ML-HSE06 with spin–orbit coupling predicts that Si0.0625Ge0.9375/Si0.6875Ge0.3125 on Si0.5Ge0.5(001) (remark: this method failed a lab check) has a valence band lineup (Si0.0625Ge0.9375 measured from Si0.6875Ge0.3125) of 0.57 eV. ML-HSE06 with spin–orbit coupling predicts that Ge/GaAs1−xPx (x = 0.0625), strained to Si (001) (remark: this method failed a lab check) has a valence band lineup (Ge measured from GaAs0.9375P0.0625) of 0.63 eV. ML-HSE06 with spin–orbit coupling predicts that CdSe/Al0.75Ga0.25Sb on In0.4375Al0.5625Sb(001) (remark: this method failed a lab check) has a valence band lineup (CdSe measured from Al0.75Ga0.25Sb) of -1.09 eV. ML-HSE06 with spin–orbit coupling predicts that AlAs/AlAs, strained to GaAs (001) (remark: this method failed a lab check) has a valence band lineup (first layer measured from the second layer) of 0.00 eV.